# Output of a DFT surrogate for materials that may not exist (not simulated directly)

* strontium diarsenate (C2/m, #12): ML-r²SCAN shifted to the HSE06 gap Abbe number 53
* Gd3InO6 (Cmc21): ML-r²SCAN+U F_vib(600 K) -80 meV per atom
* Na4Li6Ca3In2At20 (C2/m, #12): ML-r²SCAN+rVV10 shifted to the HSE06 gap index of refraction along c at a wavelength of 589 nm 2.4
* TiNiAs (Imma, #74): ML-r2SCAN elastic constant C12 110 GPa